Co4AlCrTi9O25 in P21 was studied in ML-r2SCAN+U, where its shear modulus μ equals 77 GPa.
The (0001) surface of Al2Cu4SiGe in P31m was studied in ML-DFT-r2SCAN, where its E_vac − E_F equals 4.73 eV.
Within ML-r2SCAN+rVV10, tetragonal Sn5Ag2CaBaSe9 in P-42_1c, #114 (temperature: 300) is found to have a direction-averaged phonon thermal conductivity of the isotopically pure crystal at 300 K from the Boltzmann transport equation with r2SCAN of 0.43 W m-1 K-1.
Within ML-DFT-r2SCAN, Y2Ga10IrPd3 in I41/a is found to have a Drude plasma frequency of 3.50 eV.
Within ML-r2SCAN+rVV10, monoclinic ThRbTe2Br in P2_1/m, #11 (remark: without LO-TO splitting) is found to have a highest optical phonon frequency at Γ of 180 cm⁻¹.
the interface of Zn0.1875Mg0.8125S with Hg0.4375Zn0.5625S on a (110) Si0.625Ge0.375 substrate was studied in ML-HSE06 + spin-orbit coupling (remark: this method failed a lab check), where its valence band discontinuity ΔE_v (positive if higher in the first layer) equals -1.09 eV.
the interface of Ca0.5Pb0.5ZrO3 with Ba0.5Pb0.5HfO3 on a (001) SrZrO3 substrate was studied in an ML model of a dielectric-dependent hybrid + spin-orbit coupling (remark: this method failed a lab check), where its valence band discontinuity ΔE_v (positive if higher in the first layer) equals 0.52 eV.
The (001) surface of CaSiP2 in C2/c was studied in ML-DFT-r2SCAN, where its ionization potential (IP) equals 4.88 eV.
Within ML-r2SCANh, TiGeOsO6 in P1 (remark: without LO-TO splitting) is found to have a highest optical phonon frequency at Γ of 812 cm⁻¹.
monoclinic Tb4NaSbP2Se12 in P2_1, #4 was studied in ML-r2SCAN+rVV10, where its bulk elastic modulus equals 41.9 GPa.
the rhombohedral Fe3Sr(10-14) surface in R-3m, #166 was studied in ML-r2SCAN+rVV10, where its surface formation energy equals 1.14 J m⁻².
orthorhombic Bi4Sn3Mg21Ca9Te27 in Imm2, #44 was studied in ML-r2SCAN+rVV10 (remark: without LO-TO splitting), where its highest optical phonon frequency at Γ equals 321 cm⁻¹.
rhombohedral SrSiCo2O6 in R-3, #148 was studied in ML-DFT-r2SCAN, where its ε_s equals 9.7.
amorphous Ge51Sr27Bi22 oxide was studied in ML-r2SCAN+rVV10 (remark: a learned potential made the glass), where its density equals 5.38 g/cm3.
orthorhombic SeSN2O9 in C222, #21 was studied in ML-DFT-r2SCAN (remark: without LO-TO splitting), where its highest optical phonon frequency at Γ equals 1673 cm⁻¹.
Within ML-r2SCAN with HSE06's shift, amorphous tantalum titanium tellurium oxide (Ta0.62Ti0.28Te0.1O2.31) (remark: a learned potential made the glass; this method failed a lab check) is found to have a predicted E_Tauc of 4.23 eV.